Estimated by a model fitted to DFT

crystal	functional	remark	ideal work of separation [J/m^2]
Sr2Si (001) (Pnma)/TlAgTe (100) (Pnma) junction	ML-predicted r2SCAN+rVV10	-	1.38
Fm-3m YSb(100) on I-43d Cu15Si4(100)	ML-predicted r2SCAN+rVV10	-	1.62
YGa2 (10-11) (P6/mmm)/Li (110) (Im-3m) junction	ML-predicted r2SCAN+rVV10	-	1.67
RhF3 (0001) (R-3c)/SiC2N4 (111) (Pn-3m) junction	ML-predicted r2SCAN+rVV10	-	1.48
Fm-3m PaAs(100) on I-4 Cu2ZnSnSe4(100)	ML-predicted r2SCAN+rVV10	this method failed a lab check: work of separation	1.41
Cr3Si (111) (Pm-3n)/BP (111)A (F-43m) junction	ML-predicted r2SCAN+rVV10	this method failed a lab check: work of separation	4.17
Pm-3n Mo3Ge(100) on I4/mmm Sr4P2O(001)	ML-predicted r2SCAN+rVV10	this method failed a lab check: work of separation	2.24
CoPt (101) (P4/mmm)/Ti2GaN (0001) (P6_3/mmc) junction	ML-predicted r2SCAN+rVV10	-	5.51
Fm-3m Au(111) on Fd-3m MgCu2(111)	ML-predicted r2SCAN+rVV10	-	2.96
Ca3SnO (110) (Pm-3m)/BiNbO4 (110) (Pnna) junction	ML-predicted r2SCAN+rVV10	-	1.37
Pm-3m ZrRu(110) on Cmcm ScGe(001)	ML-predicted r2SCAN+rVV10	-	2.79
SiO2 (10-10) (P3_221)/InOF (101) (Fddd) junction	ML-predicted r2SCAN+rVV10	-	2.4